Estimates, from a fitted model

# ML-estimated total thermal conductivity [W m⁻¹ K⁻¹]; ML-estimated melting point [K]; ML-estimated atomic volume [Å³]; ML-estimated isotropic shear modulus [GPa]
Ge2Mn3Te6 | 1.60 958 28 14.5
Li0.5Ag0.5GaS2 | 1.86 1219 21 22.3
CrSe3Sn | 1.64 1118 23 20.1
Cd0.98Be0.02Te | 3.26 1269 33 14.5
FeTaCo2 | 41.2 1705 12.7 85
Ge2Hg3S7 | 0.87 916 23 16.3
Cs6Te11O36 | 3.20 1297 15.5 47.7
NbAl0.43Cu1.57 | 17.3 1510 14.1 80
Cd3Yb2Te6 (R-3m, no. 166) | 1.00 1221 32 14.9
Fe5In3O12 (Ia-3d, no. 230) | 7.8 1735 11.5 66
O3Ni3Sb4 | 24.0 1282 15.6 45.5
Na10Er3Cl19 | 1.21 869 25 10.6
FeNiAs | 2.88 1162 12.7 45.8
Cs6CaMg2InAs5 | 0.60 1099 35 11.2
PbBiF7 (P2_1/m, no. 11) | 0.92 711 14.2 22.6
Cs2PtBi2 | 0.58 913 40 8.3